Calculated results with some random noise added

With approximate HSE06, we obtain for a barium–tungsten defect pair ($\mathrm{Ba_{Hf}}$–$\mathrm{W_{Hf}}$) in baddeleyite-type hafnium dioxide a complex binding energy for $\mathrm{Ba_{Hf}}$′′ + $\mathrm{W_{Hf}}^{•}$ → ($\mathrm{Ba_{Hf}}$–$\mathrm{W_{Hf}}$)′ (positive if bound) of 0.8 eV.